These calculated values have been blurred a little, so none is exact.

Density functional theory with approximate HSE puts the E$_{bind}$ (isolated defects minus complex) for neutral defects for F on O's site next to P on Si's site in ZrSiO4 (I41/amd) at 3.09 eV.
In the approximate HSE description of the complex formed by a substitutional N impurity at the O site and a substitutional Sr impurity at the Hf site in monoclinic hafnia (P2$_1$/c) (remark: N_O–Sr_Hf(0) has rearranged away from the named sites; the host may rearrange around N_O–Sr_Hf(0); the host may rearrange around Sr_Hf(0)), the E$_{bind}$ (isolated defects minus complex) for neutral defects is about 3.26 eV.
The value we adopt for the approximate HSE E$_{bind}$ (isolated defects minus complex) for neutral defects of the complex formed by an Al substitutional and a Sn substitutional in diamond (carbon) is 1.3 eV.
This section concerns the complex formed by a H interstitial defect and a H interstitial defect in anatase titanium dioxide (I4$_1$/amd), whose E$_{bind}$ (isolated defects minus complex) for neutral defects in approximate HSE is about -0.1 eV.
Evaluating the E$_{bind}$ (isolated defects minus complex) for neutral defects for the complex formed by a substitutional Y impurity at the Al site and a H interstitial defect in α-aluminum oxide with approximate HSE gives about 0.0 eV.
Next is Hf on In's site next to W on In's site in InGaZnO4 (P2/m, an ordered alloy), where approximate HSE puts the E$_{bind}$ (isolated defects minus complex) for neutral defects at -0.30 eV.
The entry for the complex formed by a substitutional B impurity at the Al site and a substitutional Hf impurity at the Al site in aluminum nitride records the approximate HSE E$_{bind}$ (isolated defects minus complex) for neutral defects as about 0.4 eV.
In approximate HSE, the E$_{bind}$ (isolated defects minus complex) for neutral defects associated with the complex formed by a substitutional F impurity at the O site and a substitutional Mg impurity at the Al site in alpha-aluminum oxide (R-3c) is 7.94 eV.
Here the E$_{bind}$ (isolated defects minus complex) for neutral defects for the complex formed by a substitutional Al impurity at the Si site and a substitutional F impurity at the O site in hafnon (hafnium silicate) is given by approximate HSE as 6.79 eV.
At the approximate HSE level, the E$_{bind}$ (isolated defects minus complex) for neutral defects for the complex formed by a substitutional Sc impurity at the Zr site and a substitutional Sc impurity at the Zr site in baddeleyite (zirconium dioxide) is 1.21 eV.
The approximate HSE E$_{bind}$ (isolated defects minus complex) for neutral defects for Al on Sc's site next to F on O's site in cubic Sc2O3 (Ia-3) is about 0.02 eV.
